Estimates from a network trained on simulations

We ran ML-DFT (r2SCAN) on NbLuO4 (space group I41/a, No. 88) (remark: without LO-TO splitting) and found that its highest-frequency Γ mode without LO–TO splitting is 802 cm-1.

When Sr4RaSe5 (space group C2/m, No. 12) is calculated with ML-DFT (r2SCAN) (remark: without LO-TO splitting), the highest-frequency Γ mode without LO–TO splitting is 174 cm-1.